Machine-learning estimates, not calculations

Al(001)/VC(001) (rock salt type) interface by ML-estimated r²SCAN+rVV10 (remark: this method has passed no lab check, and failed one on pairs that react) → work of separation 1.78 J/m²
Pt₃Si(110) [C2/m]/ZrO₂(111) [Fm3̄m] interface by ML-estimated r²SCAN+rVV10 (remark: this method failed a lab check: work of separation) → work of separation 1.17 J/m²
ZrRh₃(111) [Pm3̄m]/NbTe₂(201̄) [C2/m] interface by ML-estimated r²SCAN+rVV10 → work of separation 2.05 J/m²
Li(110) [Im3̄m]/LiGa(111) [Fd3̄m] interface by ML-estimated r²SCAN+rVV10 → work of separation 1.13 J/m²
Al(111)/Sn-terminated CaSnO₃(010) (orthorhombic perovskite type) interface by ML-estimated r²SCAN+rVV10 (remark: this method failed a lab check: a work of adhesion's change between two substrates) → work of separation 2.41 J/m²
SrH₂(001) [Pnma]/ZnS(110) [F4̄3m] interface by ML-estimated r²SCAN+rVV10 → work of separation 0.73 J/m²
Pnma PtSi(100) on P4/mmm FePd(001) by ML-estimated r²SCAN+rVV10 → work of separation 4.04 J/m²
V₃B₄(001) [Immm]/CsPbF₃(100) [Pm3̄m] interface by ML-estimated r²SCAN+rVV10 (remark: this method failed a lab check: work of separation) → work of separation 1.17 J/m²
In(101) [I4/mmm]/BiTaO₄(010) [Pnna] interface by ML-estimated r²SCAN+rVV10 (remark: this method failed a lab check: work of separation) → work of separation 0.71 J/m²
TmAu(111) [Pm3̄m]/Ti₂InN(0001) [P6₃/mmc] interface by ML-estimated r²SCAN+rVV10 → work of separation 3.07 J/m²
CoGa(111) [Pm3̄m]/KLuS₂(0001) [R3̄m] interface by ML-estimated r²SCAN+rVV10 (remark: this method failed a lab check: work of separation) → work of separation 0.48 J/m²
IrF₃(101̄4) [R3̄c]/ScNbO₄(110) [P2/c] interface by ML-estimated r²SCAN+rVV10 → work of separation 2.39 J/m²